Estimates for ideal, clean interfaces

{"compound": "β-Mg2Si(110)/tetragonal copper gallium sulfide (110)", "method": "ML-estimated r2SCAN+rVV10", "ideal work of separation (W_sep) [J m⁻²]": 1}
{"compound": "tetragonal tin(101)/orthorhombic diniobium carbide (201)", "method": "ML-estimated r2SCAN+rVV10", "ideal work of separation (W_sep) [J m⁻²]": 2.9}
{"compound": "CrB-type tantalum monoboride (010)/rhombohedral cadmium chloride (0001)", "method": "ML-estimated r2SCAN+rVV10", "remark": "this method failed a lab check: work of separation", "ideal work of separation (W_sep) [J m⁻²]": 1.5}
{"compound": "cubic thorium mononitride (100)/cubic magnesium sulfide (100)", "method": "ML-estimated r2SCAN+rVV10", "remark": "this method failed a lab check: work of separation", "ideal work of separation (W_sep) [J m⁻²]": 1.7}
{"compound": "tetragonal niobium tetratelluride (100)/rock-salt magnesium oxide (100)", "method": "ML-estimated r2SCAN+rVV10", "remark": "this method failed a lab check: work of separation", "ideal work of separation (W_sep) [J m⁻²]": 0.4}
{"compound": "tetragonal Hf3Te2(001)/monoclinic gadolinium niobate (010)", "method": "ML-estimated r2SCAN+rVV10", "remark": "this method failed a lab check: work of separation", "ideal work of separation (W_sep) [J m⁻²]": 0.4}
{"compound": "F-43m AlP(110) on Immm Sr2PdO3(001)", "method": "ML-estimated r2SCAN+rVV10", "ideal work of separation (W_sep) [J m⁻²]": 1}
{"compound": "cubic potassium selenide (111)/orthorhombic lead(II) oxide (100)", "method": "ML-estimated r2SCAN+rVV10", "ideal work of separation (W_sep) [J m⁻²]": 0.3}
{"compound": "hexagonal titanium(0001)/monoclinic indium niobate (110)", "method": "ML-estimated r2SCAN+rVV10", "remark": "this method failed a lab check: work of separation", "ideal work of separation (W_sep) [J m⁻²]": 3.9}
{"compound": "Fm-3m Au(100) on Ibam V6Si5(110)", "method": "ML-estimated r2SCAN+rVV10", "ideal work of separation (W_sep) [J m⁻²]": 3}
{"compound": "hexagonal LaZn5(0001)/α-W(111)", "method": "ML-estimated r2SCAN+rVV10", "ideal work of separation (W_sep) [J m⁻²]": 3.5}
{"compound": "cubic LiZn(100)/B2 TiTc(100)", "method": "ML-estimated r2SCAN+rVV10", "ideal work of separation (W_sep) [J m⁻²]": 3.3}